Estimates only: a machine-learned model predicted what each named method would give, and no value below is a calculation or measurement. Some random noise has been added.

For a system consisting of the Ag(111)/C49-type TiSi2(001) stack with Cl at a dose of 5.6e14 cm^-2 between the layers (remark: this method has passed no lab check, and failed one on pairs that react), the estimated r2SCAN+rVV10 relaxed separation energy per unit area is 0.64 J/m2.
Next is In occupying one Si site sitting between the ScCu (relaxed from COD 1523972) film and the Si(001) surface (remark: an idealized interface), where estimated r2SCAN puts the energy of segregation (dopant at the optimal interface site minus dopant in the semiconductor) at -1.34 eV.
Using estimated HSE06, we find that the binding energy for the Ni interstitial in the first coordination shell of the Pt-on-Ti substitution in SrTiO3 (remark: all defects neutral) is 2.50 eV.
Result for the Bi(0001)/MnP-type NiGe(011) junction incorporating F at 1.75 monolayer coverage (remark: not checked against measurements), estimated r2SCAN level, relaxed work of separation (impurity left on the energetically preferred surface): about 0.4 J/m2.
If you need the film-substrate work of separation (including relaxation, with the impurity remaining on the surface where it is more stable) for Ni(001)/SrO(001) (rock salt structure) with 3.8e14 Cl atoms per square centimetre between film and substrate (remark: this method failed a lab check: a work of adhesion's change between two substrates), estimated r2SCAN+rVV10 gives about 0.5 J/m².
Method: estimated r2SCAN; property: best-site segregation energy; structure: the Pd interstitial at the Si(111) face beneath a layer of Pd5B2 (remark: an idealized interface); value: -1.84 eV.
The value we adopt for the estimated HSE06 pair binding strength (energy by which the neutral pair lies below its separate neutral constituents) of Al substituting for Ge and the vanadium interstitial in adjacent positions in the SiGe lattice is about 1.74 eV.
Next is the 1NN complex of Bi occupying one Sb site with Te occupying one Sb site in GaSb, where estimated HSE06 puts the neutral-state binding energy at 0.1 eV.
The value we adopt for the estimated r2SCAN work of separation (relaxed separated slabs minus the joined interface, per unit area, with the impurity on its preferred side) of the NiAl(110)-on-YB2(10-11) (aluminium diboride structure) interface carrying O at an areal density of 5.3 nm^-2 (remark: not checked against measurements) is 0.5 J/m².
Within the estimated r2SCAN approximation, the segregation energy per atom (most stable interface position minus a position inside the semiconductor) for an interstitial Mo atom at the Ti3Ir/Si(110) interface (remark: an idealized interface) takes the value -2.08 eV.
We report the estimated r2SCAN interface segregation energy (referenced to the dopant inside the semiconductor, negative if the best interface site attracts it) for interstitial Li at the buried interface of amorphous Zr0.9Al0.1O1.95-covered Si(001) (remark: an idealized interface; a learned potential made the glass) as -1.72 eV.
For the defect-pair binding energy (all species neutral, positive for attraction) for a defect pair in Ge with Ga substituting for Ge next to one Br atom in place of a host Ge atom, the estimated HSE06 value is 1.42 eV.
With the estimated r2SCAN functional, the interface segregation energy for an extra Fe atom between lattice sites at the boundary between Ge(001) and a film of Hf5Si3 (remark: an idealized interface) works out to -3.0 eV.
